ML estimates for materials that may not exist (not first-principles results):

Task: estimate the ML-r²SCAN+rVV10 result for a MoP (10$\bar{1}$0)/SiO$_{2}$ (101) (I$\bar{4}$2d) stack.
Answer: interface dipole -2.28 eV

Task: estimate the ML-r²SCAN+rVV10 result for Rh$_{5}$Pd$_{5}$Sn$_{6}$Sr$_{2}$ (Cmcm, #63).
Answer: interband ε2 (1.25 eV) 28.8

Task: estimate the ML-r²SCAN result for Pb$_{2}$Cu$_{6}$O$_{7}$ (P$\bar{1}$, #2).
Answer: zero point energy 51.0 meV/atom

Q: What does ML-r²SCAN give for CoIr$_{2}$Hf$_{5}$ (I4/mcm, #140)?
A: The hydrostatic bulk modulus is 157 GPa.

Task: estimate the ML-r²SCAN + SOC result for C$_{8}$H$_{12}$Cl$_{3}$N$_{5}$Ru (C2/c, #15).
Answer: valence spin splitting coefficient α 0.0000 eV Å

Task: estimate the ML-r²SCAN + SOC result for PbK$_{2}$TlBr$_{5}$ (I4/mcm, #140).
Answer: conduction spin splitting 0.0 meV

Q: What does ML-r²SCAN give for Pt$_{8}$Ru$_{8}$Sc$_{15}$Si (F$\bar{4}$3m, #216)?
A: The mean sound speed is 2.99 km/s.

Task: estimate the ML-r²SCAN+rVV10 result for a Ta$_{3}$B$_{2}$ (100)/rhombohedral LaAlO$_{3}$ (10$\bar{1}$4) stack, lattice match 2.
Answer: shortest distance across 1.98 Å

Task: estimate the ML-r²SCAN result for Zn$_{7}$Co (Cmcm, #63).
Answer: interband ε2 (1.25 eV) 35.8

Task: estimate the ML-r²SCAN+rVV10 result for Pd3O4 (R-3m).
Answer: hydrostatic bulk modulus 122 GPa

Task: estimate the ML-r²SCAN result for Tm$_{2}$SrO$_{4}$ (Pnma, #62) (300 K).
Answer: median speed (heat carriers) 2.62 km/s

Task: estimate the ML-HSE06 result for SnTiMg$_{2}$O$_{6}$ (P2$_{1}$/c, #14).
Answer: volume 10.5 Å³ per atom